Surrogate-model predictions

When diffusion of Al-site Re via Al vacancies in corundum Al2O3 (q=-1) is calculated with ML-hybrid DFT (HSE06), the migration barrier is 3.13 eV.
When Sn_i migration in 4H-SiC (q=+4) is calculated with estimated DFT (r2SCAN), the migration barrier is 3.59 eV.
We ran ML-estimated hybrid DFT (HSE06) on the complex formed by P replacing Hf and As replacing Hf in ferroelectric orthorhombic HfO2 and found that its complex binding energy (positive = bound) for As_Hf⁻ + P_Hf⁻ ⇌ (As_Hf-P_Hf)²⁻ is 0.74 eV.
We ran ML-estimated DFT (r2SCAN) on diffusion of N-site F via N vacancies in Ga1 N1 (q=+1) and found that its migration barrier is 3.85 eV.
We ran ML-hybrid DFT (HSE06) on the complex formed by interstitial Na and interstitial Na in Si and found that its complex binding energy (positive = bound) for Na_i⁺ + Na_i⁺ ⇌ (Na_i-Na_i)²⁺ is -0.36 eV.
When the complex formed by Na replacing Al and As replacing N in Al1 N1 is calculated with surrogate hybrid DFT (HSE06) (remark: shallow levels aren't counted), the (4+/3+) transition level above the valence band is 0.73 eV.
When the complex formed by K replacing Mg and C replacing Mg in Mg1 O1 is calculated with surrogate hybrid DFT (HSE06), the complex binding energy (positive = bound) for C_Mg²⁺ + K_Mg⁻ ⇌ (C_Mg-K_Mg)⁺ is 1.7 eV.
When diffusion of B-site Y via B vacancies in zinc-blende BN (q=-3) is calculated with surrogate hybrid DFT (HSE06), the migration barrier is 3.82 eV.
When the complex formed by interstitial vanadium and interstitial F in alpha-quartz SiO2 in P3221, #154 is calculated with ML-estimated hybrid DFT (HSE06), the complex binding energy (positive = bound) for neutral pair from neutral constituents is 5.13 eV.